{"formula": "HfCa2O4", "sg": "P4122", "xc": "ML-r2SCAN0", "low-frequency dielectric constant": 11}
{"formula": "CsRbB6H6", "sg": "R32", "xc": "ML-DFT-r2SCAN", "low-frequency dielectric constant": 4.7}
{"formula": "CoAs2Te2O10", "sg": "P-1", "xc": "ML-r2SCAN+U and HSE06", "low-frequency dielectric constant": 16}
{"formula": "CoCrO3", "sg": "R3c", "xc": "ML-DFT-HSE06", "low-frequency dielectric constant": 11}